Estimates, from a fitted model

# ML-estimated hardness [GPa]; ML-estimated bulk modulus [gigapascals]
LiLa3Dy6O14, 7.6, 136
Ni1.68Cr0.32RuGe, 5.2, 210
Ni2C, 7.2, 218
BaSb2Pt2, 3.3, 89
Ir0.989Pt0.009Os0.01Sb0.993S0.993, 13, 160
Cr7V, 7.1, 182
K2SeS2, 1.0, 19.8
Ga2Pd, 3.3, 112